Properties predicted by machine learning for real and hypothetical materials (not calculations):

Within ML-r2SCAN+rVV10, ZrIn2Sb (P4/mmm, no. 123) is found to have an absorptive part of the interband relative permittivity at 0.75 eV of 50.4.

Ag9ZnMg2 (P4/mmm, no. 123) was studied in ML-r2SCAN meta-GGA, where its absorptive part of the interband relative permittivity at 0.75 eV equals 13.4.

Y4Ni2Pd (R-3m, no. 166) was studied in ML-r2SCAN meta-GGA, where its absorptive part of the interband relative permittivity at 0.75 eV equals 43.7.

Within ML-r2SCAN meta-GGA, CaRhPdSb2 (I-4m2) is found to have an absorptive part of the interband relative permittivity at 0.75 eV of 27.6.